Estimates, from a fitted model

# ML-estimated band gap [electronvolts]; ML-estimated atomic volume Ω [Å³ per atom]
GdScFe2O6 | 1.92 11.21
Cs4Sn3HgCl12 | 2.39 33.8
BiKO5Sm2 | 3.29 16.42
Cu2PdF7 | 2.65 12.33
NaInS0.18Se1.82 | 2.55 24.1
Ba0.07OZn0.93 | 3.15 12.59
RuS1.824Se0.076 | 1.36 14.83
NdH2Br2N | 4.26 18.92
Cs2HgGe3S8 | 2.92 28.0
BaTlCu0.1Ag0.9Te2Se | 0.70 30.9
Na6GdDy3S9 | 3.37 22.8
MgZrS3 | 2.47 20.6
Ta2Ni3O8 | 3.32 10.63
Cs1.96Rb0.04SbAgSe4 | 1.56 35.1
Cu1.39Ni0.61O | 1.70 11.49
KBa2Nb3O10 | 3.28 14.77
Ce8Bi0.6Sb1.4S15 [I41cd] | 1.87 24.7
Mg0.12Ca0.88Ta2O6 | 4.15 12.23
B6S | 3.44 8.77
AgInHg2S4 | 1.10 24.7
GeSbTe3 | 0.43 31.3
Ga0.4Al1.6S3 | 3.69 20.8
V2Pd2Se2O11 | 1.75 13.43
Er2OS1.9Mo0.1 | 2.41 18.87
ReFeO3 | 1.10 10.64
Sr3Al2TeO9 | 4.37 11.49
GeS0.96Te0.04 | 1.51 21.2
TeF2 | 3.08 18.07
Ag2Si(AsSe3)2 | 1.79 24.1
AlOsS | 1.05 15.75
Dy2Ta3N7 | 1.34 11.83
NaCu1.53Sn0.47O4 [Pnma] | 1.38 11.57